Q: What does ML-HSE06+SOC give for In0.375Ga0.625As/In0.125Ga0.875Sb on InP(001) (remark: this method failed a lab check)?
A: The valence band offset E$_v$(first layer) − E$_v$(second layer) is -0.83 eV.

Q: What does ML-HSE06+SOC give for the In$_x$Al$_{1-x}$P (x = 0.3125)/In$_{0.375}$Al$_{0.5}$Ga$_{0.125}$As$_{0.875}$P$_{0.125}$ heterojunction, strained to AlP$_{0.9375}$Sb$_{0.0625}$ (001) (remark: this method failed a lab check)?
A: The valence band offset E$_v$(first layer) − E$_v$(second layer) is -0.73 eV.

Q: What does ML-HSE06+SOC give for In0.125Al0.875As/AlAs on GaAs(110) (remark: this method failed a lab check)?
A: The valence band offset E$_v$(first layer) − E$_v$(second layer) is 0.15 eV.

Q: What does ML-HSE06+SOC give for In0.25Al0.75As0.3125Sb0.6875/In0.5625Al0.4375As0.9375P0.0625 on InAs(001) (remark: this method failed a lab check)?
A: The valence band offset E$_v$(first layer) − E$_v$(second layer) is 0.30 eV.

Task: estimate the ML-HSE06+SOC result for CdSe0.375Te0.625/Hg0.625Mg0.375Te on CdTe(001) (remark: this method failed a lab check).
Answer: valence band offset E$_v$(first layer) − E$_v$(second layer) -0.18 eV

Q: What does ML-HSE06+SOC give for the In$_{0.1875}$Al$_{0.1875}$Ga$_{0.625}$P/Si$_{1-x}$Ge$_x$ (x = 0.21875) heterojunction, strained to Ge (001) (remark: this method failed a lab check)?
A: The valence band offset E$_v$(first layer) − E$_v$(second layer) is -0.44 eV.

Q: What does ML-HSE06+SOC give for InAs0.8125P0.1875/AlAs0.6875Sb0.3125 on In0.625Al0.375As(001) (remark: this method failed a lab check)?
A: The valence band offset E$_v$(first layer) − E$_v$(second layer) is 0.10 eV.

Task: estimate the ML-HSE06+SOC result for In0.75Ga0.25As/Al0.4375Ga0.5625As0.0625Sb0.9375 on InP(001) (remark: this method failed a lab check).
Answer: valence band offset E$_v$(first layer) − E$_v$(second layer) -0.57 eV

Q: What does ML-HSE06+SOC give for In0.5Al0.125Ga0.375As/Zn0.1875Cd0.8125S0.6875Se0.3125 on GaSb(001) (remark: this method failed a lab check)?
A: The valence band offset E$_v$(first layer) − E$_v$(second layer) is 1.02 eV.

Task: estimate the ML-HSE06+SOC result for the indium arsenide/In$_{0.125}$Al$_{0.875}$As$_{0.5}$Sb$_{0.5}$ heterojunction, strained to AlAs$_{0.375}$Sb$_{0.625}$ (001) (remark: this method failed a lab check).
Answer: valence band offset E$_v$(first layer) − E$_v$(second layer) 0.07 eV

Task: estimate the ML-HSE06+SOC result for In0.5625Ga0.4375As/In0.1875Al0.8125As on In0.75Al0.25As(001) (remark: this method failed a lab check).
Answer: valence band offset E$_v$(first layer) − E$_v$(second layer) 0.30 eV

Q: What does ML-HSE06+SOC give for MgS/Zn0.875Cd0.125S0.625Te0.375 on In0.3125Ga0.6875Sb(001) (remark: this method failed a lab check)?
A: The valence band offset E$_v$(first layer) − E$_v$(second layer) is -1.69 eV.

Task: estimate the ML-HSE06+SOC result for GaSb/InP0.6875Sb0.3125 on In0.9375Al0.0625As(001) (remark: this method failed a lab check).
Answer: valence band offset E$_v$(first layer) − E$_v$(second layer) 0.47 eV

Q: What does ML-HSE06+SOC give for the Al$_x$Ga$_{1-x}$N (x = 0.5)/Mg$_x$Zn$_{1-x}$O (x = 0.25) heterojunction, strained to ZnO (0001) (remark: this method failed a lab check)?
A: The valence band offset E$_v$(first layer) − E$_v$(second layer) is -0.05 eV.

Q: What does ML-HSE06+SOC give for Al0.5Ga0.5As0.875P0.125/Ge0.9375Sn0.0625 on AlAs0.5P0.5(110) (remark: this method failed a lab check)?
A: The valence band offset E$_v$(first layer) − E$_v$(second layer) is -1.18 eV.

Task: estimate the ML-HSE06+SOC result for the Zn$_x$Cd$_{1-x}$Te (x = 0.0625)/cadmium telluride heterojunction, strained to CdTe (001) (remark: this method failed a lab check).
Answer: valence band offset E$_v$(first layer) − E$_v$(second layer) 0.01 eV